Read every value below as a machine-learned estimate of what the stated method would give, not as a calculation or measurement. Some random noise has been added.

The table lists the surrogate HSE06 defect-pair binding energy (all species neutral, positive for attraction) for an interstitial Ru atom in the first coordination shell of vanadium at an interstitial site in SiGe as 1.2 eV.
For the W interstitial at the interface between NbCr2 and Si(111) (remark: an idealized interface), the dopant segregation energy (best interface site relative to the semiconductor interior, negative if the interface is preferred) at the surrogate r2SCAN level of theory is -2.55 eV.
For a pair of adjacent defects in TiO2 (P42/mnm) comprising an extra Ni atom between lattice sites and the Zn interstitial (remark: all defects neutral), the pairwise binding energy expected from surrogate HSE06 is -0.1 eV.
With surrogate HSE06, the trap binding energy (last interstitial only, all species neutral, positive if trapped) for W at an interstitial site attached to a vacancy with two P on neighbouring lattice sites in Ge (Fd-3m) is 3.5 eV.
Next is the Ag_i defect sitting between the Cd (hcp) film and the Ge(001) surface (remark: an idealized interface), where surrogate r2SCAN puts the interface segregation energy at about -2.3 eV.
Our surrogate r2SCAN estimate of the best-site segregation energy (interface minus semiconductor interior) for substitutional Be on the Si site at the buried interface of amorphous Nb0.9Ti0.1O2.45-covered SiGe(001) (remark: an idealized interface; a learned potential made the glass) is -1.2 eV.
Our surrogate r2SCAN estimate of the segregation energy (dopant energy at the best interface site minus that inside the semiconductor) for Be at a site normally held by Si sitting between the Ni2B film and the Si(001) surface (remark: an idealized interface) is about -1.66 eV.
Surrogate HSE06 puts the complex binding energy (sum of the two neutral formation energies minus that of the neutral pair) for a defect pair in SiGe, ordered as zinc blende (the real alloy is random) with H at a site normally held by Ge next to the Bi_Si substitutional defect at about 1.9 eV.
[surrogate HSE06] The total binding energy (fully separated minus clustered, neutral charge states throughout) for a single BBi2V defect in silicon is about 4.6 eV.
[surrogate r2SCAN+rVV10] The relaxed separation energy per unit area for an interface holding 1/4 ML of B between Fe(110) and MnP-type NiGe(011) (remark: this method has passed no lab check, and failed one on pairs that react) is about 2.9 J/m2.
In the surrogate r2SCAN description of the V/SiGe(110) interface with one Al atom in an interstitial position (remark: an idealized interface), the bulk-to-interface transfer energy (dopant energy at the best interface site minus that in the semiconductor) is about -3.1 eV.
In this work, the relaxed separation work for Pd(111) in contact with baddeleyite-type HfO2(111) across an interface containing 7.2 atoms/nm² of B (remark: not checked against measurements) at the surrogate r2SCAN level is about 0.7 J/m².
Note that the surrogate r2SCAN segregation energy (final minus initial energy as the dopant leaves the semiconductor interior for the best interface site) for substitutional N on the Si site in the interfacial region of Hf (hcp)/Si(001) (remark: an idealized interface) is -3.10 eV.
Using surrogate r2SCAN, we find that the best-site segregation energy (interface minus semiconductor interior) for a single As atom replacing Ge at the boundary between Ge(110) and a film of Zr5Ge3 (remark: an idealized interface) is -1.3 eV.
Note on substitutional Bi on the O site immediately neighbouring the Pt interstitial in Al2O3 (R-3c): neutral complex binding energy with surrogate HSE06 is 5.8 eV.
The surrogate r2SCAN number for the work of separation (relaxed separated slabs minus the joined interface, per unit area, with the impurity on its preferred side) of Rh(001)/4H-type SiC(10-10) with a sheet density of 3.2e14 Mg atoms per cm² between film and substrate (remark: not checked against measurements) is 3.0 J/m2.
System: the Cu_B substitutional defect adjacent to Fe occupying one B site in zinc-blende BAs; functional: surrogate HSE06; pair binding strength (energy by which the neutral pair lies below its separate neutral constituents): about 0.4 eV.
